# Machine-learning estimates for real and hypothetical materials

When a film of 3C-Ag(110) on tetragonal Dy$_2$O$_2$Te(103) is calculated with ML-r²SCAN+rVV10 (remark: this method failed a lab check), the ideal work of separation is 1.04 J/m².
We ran ML-r²SCAN+rVV10 on Fd-3m Pd13Te3(110) on P21/c ZrO2(110) (remark: this method failed a lab check) and found that its ideal work of separation is 1.32 J/m².
We ran ML-r²SCAN+rVV10 on a film of rhombohedral Ga$_2$O$_3$(0001) on tetragonal Nb$_5$Se$_4$(110), lattice match 2 (remark: this method failed a lab check) and found that its ideal work of separation is 1.17 J/m².
We ran ML-r²SCAN+rVV10 on R-3 Mo3Te4(10-11) on Fm-3m Cu(100) (remark: this method failed a lab check) and found that its ideal work of separation is 1.41 J/m².
When a film of face-centered cubic Al(110) on tetragonal Sn(110) is calculated with ML-r²SCAN+rVV10 (remark: this method failed a lab check), the ideal work of separation is 1.36 J/m².
When a film of B1 CdO(100) on B1 HoAs(100) is calculated with ML-r²SCAN+rVV10 (remark: this method failed a lab check), the ideal work of separation is 1.33 J/m².
When a film of tetragonal Mn$_2$Au(103) on Co2Si-type Ni$_2$Ge(001) is calculated with ML-r²SCAN+rVV10 (remark: this method failed a lab check), the ideal work of separation is 3.22 J/m².
When Fm-3m TiC(100) on P-6m2 MoC(10-11) is calculated with ML-r²SCAN+rVV10 (remark: this method failed a lab check), the ideal work of separation is 3.95 J/m².
When a film of tetragonal TiH$_2$(101) on monoclinic Nb$_2$Se$_3$(10$\bar{1}$) is calculated with ML-r²SCAN+rVV10 (remark: this method failed a lab check), the ideal work of separation is 0.82 J/m².
We ran ML-r²SCAN+rVV10 on a film of CuAu-I-type MnPt(001) on rhombohedral La$_4$Ti$_3$O$_{12}$(0001) (remark: this method failed a lab check) and found that its ideal work of separation is 1.62 J/m².
We ran ML-r²SCAN+rVV10 on a film of cubic CdSe(100) on tetragonal Rb$_2$HgO$_2$(001) (remark: this method failed a lab check) and found that its ideal work of separation is 0.51 J/m².
We ran ML-r²SCAN+rVV10 on a film of orthorhombic BaAg$_2$(011) on rhombohedral Ti$_2$O$_3$(0001) (remark: this method failed a lab check) and found that its ideal work of separation is 1.57 J/m².